These calculated values have been blurred a little, so none is exact.

System: Hf migration by the vacancy mechanism in Al2O3 (R-3c, corundum, on Al's site, paired with a vacancy of Al, charge -2); functional: approximate HSE; migration barrier (within the (0 0 1) plane): about 2.79 eV.
Property: migration barrier (along [0 0 1]); system: V_O-mediated S_O diffusion in α-quartz O2Si (neutral charge state) (remark: At the highest saddle the closed shell isn't the lowest electronic state); approximate r²SCAN value: 4.9 eV.
Approximate r²SCAN migration barrier (in all three dimensions) for migration of the N interstitial in tetragonal O2Zr (3+ charge state) (remark: The lowest form's or the saddle's largest moves, in the smaller cell and then in HSE06, add up to over 0.8 Å, so HSE06's value is less sure): about 1.2 eV.
With exchange and correlation described by approximate r²SCAN, the migration barrier (in all three dimensions) for Ta migration by the vacancy mechanism in CoSi2 (Fm-3m, fluorite-type, on Co's site, paired with a vacancy of Co) is 2.61 eV.
Q: What is the approximate r²SCAN migration barrier (in all three dimensions) for migration of the C interstitial in bcc Nb? A: about 1.5 eV.
What does approximate HSE give for the migration barrier (in all three dimensions) of migration of the Cl interstitial in zinc-blende TeZn (1- charge state)? about 0.98 eV.
Method: approximate HSE; property: migration barrier (in all three dimensions); structure: V_O-mediated Cl_O diffusion in zircon-type O4SiZr (1+ charge state) (remark: At the highest saddle the closed shell isn't the lowest electronic state); value: about 4.3 eV.
Within approximate r²SCAN, the migration barrier (in all three dimensions) for Au migration by the interstitial mechanism in GaP (F-43m, zinc-blende, charge +1) comes to 0.1 eV.
Modelling migration of the In interstitial in monoclinic HfO2 (3+ charge state) with approximate r²SCAN, one finds that the migration barrier (within the (-1 0 2) plane) is 2.4 eV.
For the migration barrier (in all three dimensions) for V_In-mediated Al_In diffusion in zinc-blende InP (3- charge state), the approximate r²SCAN value is about 2.18 eV.
The approximate HSE migration barrier (in all three dimensions) for W migration by the interstitial mechanism in ZnSe (F-43m, zinc-blende, charge +3, unpaired electrons: 3) is about 1.5 eV.
The migration barrier (in all three dimensions) that approximate HSE assigns to migration of the Ru interstitial in bixbyite O3Y2 (2+ charge state) (remark: At the highest saddle the closed shell isn't the lowest electronic state; If the spin changes on the way, to 2 unpaired electrons, the barrier in r2SCAN could be as low as 3.00 eV; If the spin changes on the way, to 2 unpaired electrons, the barrier in HSE06 could be as low as 3.08 eV; If the spin changes on the way, to 4 unpaired electrons, the barrier in r2SCAN in the smaller cell could be as low as 3.35 eV) is 3.91 eV.
